Output of a DFT surrogate for possibly hypothetical materials (not calculations):

- Sc$_7$Ni$_2$Te$_2$ (#44): ML-DFT-r2SCAN plasma frequency 1.89 eV